# Neural-network predictions for real and hypothetical materials

1. CoRh<sub>5</sub>V<sub>6</sub>O<sub>24</sub> (space group P3m1, no. 156): ML-r²SCAN+U formation energy -1.77 eV per atom
2. FrNbGa<sub>9</sub>Sb<sub>13</sub> (space group P2<sub>1</sub>2<sub>1</sub>2<sub>1</sub>, no. 19), (100) face: ML-r²SCAN+rVV10 surface energy 0.54 J/m²
3. amorphous Hf45Zr31Ta24 oxide: ML-r²SCAN with HSE06's shift (remark: a learned potential made the glass; this method failed a lab check) estimated Tauc gap 4.93 eV
4. La<sub>6</sub>Sb<sub>2</sub>TeS<sub>3</sub> (space group C2/m, no. 12): ML-HSE06 estimated band gap 0.00 eV
5. neodymium oxychloride (001) (P4/nmm)/Bi<sub>2</sub>S<sub>2</sub>Te(103) (I4/mmm) junction: ML-r²SCAN+rVV10 with HSE06 band edges (remark: 4f levels left out) valence offset (film less substrate) -2.48 eV
6. Te<sub>56</sub>As<sub>23</sub>Se<sub>21</sub> glass: ML-HSE06 (remark: a learned potential made the glass) estimated gap without tail states 1.41 eV
7. Sc2Sb on CdZnTe2(110): ML-r2SCAN interface energy -0.39 J/m²
8. Ge0.875Sn0.125/Si0.75Ge0.25 on Si(001): ML-HSE06+SOC (remark: this method failed a lab check) hole barrier from the first layer into the second 1.05 eV